Estimated by a model fitted to DFT

cubic ZnS(100) on a cubic Cu3NbS4(100) substrate by ML-predicted r2SCAN+rVV10 => work of separation 1.1 J/m²